## VNi2Ga on AlGaN2(10-10)
ML-r2SCAN meta-GGA results
γ_int: 1.66 J m⁻²

## SrAcAu (space group Pmmn), (013) surface
ML-r2SCAN meta-GGA results
E_vac − EF: 2.67 eV

## Rh5Ni4 (space group I4/mmm), (301) surface
ML-r2SCAN meta-GGA results
surface energy γ: 2.08 J m⁻²

## Al4BaGeSe2S7 (space group P2_12_12_1, #19), Cu_{Al}
ML-HSE06 hybrid DFT results
remark: further charges may be stable
(+1/0) level relative to the valence band maximum: 0.25 eV

## GeTa3O6 (space group R-3, #148), (10-11)-oriented surface, from the bulk band edges
ML-HSE06 hybrid DFT results
ionization energy: 4.82 eV

## CoRuB2 (space group P-4m2, #115)
ML-r2SCAN, quasi-harmonic to first order results
mean linear thermal expansion coefficient at room temperature from r2SCAN: 6.5 10⁻⁶/K

## NpBiS4 (space group C2/m, #12)
ML-r2SCAN+rVV10 results
electron effective mass m*: 7.0 mₑ

## a-Zr25.7Si5.1Al3O66.2
ML-r2SCAN+rVV10 results
remark: a learned potential made the glass
Young modulus: 128 GPa

## Li2ZrSi3O9 (space group P63/m), Ba on Li's site
ML-r2SCAN with HSE06 band edges results
remark: further charges may be stable
(+1/0) level relative to the valence band maximum: 5.52 eV

## HfGeIr4 (space group I4_1/a, #88), (112)-oriented surface
an ML model of the study of adsorption in HSE06 (starting from r2SCAN's structures) results
ΔE_ads(OH) at the HSE06 level: -0.69 eV

## Y2Bi2Te3S3 (space group Pnma)
ML-r2SCAN+rVV10 results
K0: 38.7 GPa

## PtHfSi2 (space group Immm, #71)
ML-r2SCAN meta-GGA results
predicted E_gap: 0.00 eV